Predictions of a model fitted to DFT for materials that may not exist

Sr3Pr4O9 (C2/m) by ML-r²SCAN (remark: without LO-TO splitting) => highest phonon wavenumber at q = 0 (without LO–TO splitting) 562 cm⁻¹
junction between Cd$_{0.125}$Zn$_{0.875}$Se and MgS on Zn$_{0.875}$Cd$_{0.125}$Se(001) by ML-HSE06+SOC (remark: this method failed a lab check) => valence band lineup (Zn$_{0.875}$Cd$_{0.125}$Se measured from MgS) 1.63 eV
ordered Mg$_{0.5}$Zn$_{0.5}$S (No. 160), at 300 K by ML-r2SCAN+rVV10 => lattice thermal conductivity κ$_l$ in the absence of isotopic disorder 18.0 W/mK
amorphous Ge–Si–As–Te (10 at.% Ge, 4 at.% Si, 40 at.% As and 46 at.% Te) by an ML model of a learned potential => density 5.05 g/cm3
TiW$_2$Pd (No. 129) by ML-r2SCAN, quasi-harmonic to first order => α$_V$/3 at 300 K (r2SCAN) 6.6 ppm/°C
Sc$_3$AuC (No. 166) by ML-HSE06 => estimated energy gap 0.00 eV
amorphous Ga25Ge7S68 by ML-r2SCAN with HSE06's shift (remark: a learned potential made the glass; this method failed a lab check) => estimated Tauc band gap 2.33 eV
P2O5 (P212121), Mo on P's site by ML-HSE06 (remark: further charges may be stable) => (+/0) CTL above the VBM 3.17 eV